Within ML-DFT-r2SCAN, the Mg₄P₂O(001) surface in I4/mmm (from the bulk band edges) is found to have an ionization potential of 4.33 eV.

CaLa₂Ge₂Si in Cmcm was studied in ML-DFT-r2SCAN, where its estimated band gap equals 0.00 eV.